Estimates for ideal, clean interfaces

Q: What does estimated r2SCAN+rVV10 give for a GaSb(111)A [F-43m]/Bi2Se3(0001) [R-3m] stack?
A: The work of separation is 0.45 J/m².

Q: What does estimated r2SCAN+rVV10 give for an YPt3(100) [Pm-3m]/CaSnO3(010) [Pnma] stack (remark: this method failed a lab check: work of separation)?
A: The work of separation is 3.57 J/m².

Q: What does estimated r2SCAN+rVV10 give for a Mg(0001) [P6_3/mmc]/AlInN2(010) [Pmc2_1] [wurtzite (10-10)] stack (remark: this method failed a lab check: work of separation)?
A: The work of separation is 2.21 J/m².

Task: estimate the estimated r2SCAN+rVV10 result for an Au(111) [Fm-3m]/Ni2Ge(001) [Pnma] stack.
Answer: work of separation 2.78 J/m²

Task: estimate the estimated r2SCAN+rVV10 result for a Ru(10-10) [P6_3/mmc]/TlAgTe(100) [Pnma] stack (remark: this method failed a lab check: work of separation).
Answer: work of separation 1.89 J/m²

Q: What does estimated r2SCAN+rVV10 give for a MgMoN2(0001) [P6_3/mmc]/MgO(100) [Fm-3m] stack?
A: The work of separation is 1.06 J/m².

Q: What does estimated r2SCAN+rVV10 give for a VP(10-10) [P6_3/mmc]/Rb2HgO2(001) [I4/mmm] stack (remark: this method failed a lab check: work of separation)?
A: The work of separation is 0.31 J/m².

Task: estimate the estimated r2SCAN+rVV10 result for R-3m As(0001) on I41/amd TiO2(101) (remark: this method failed a lab check: work of separation).
Answer: work of separation 0.31 J/m²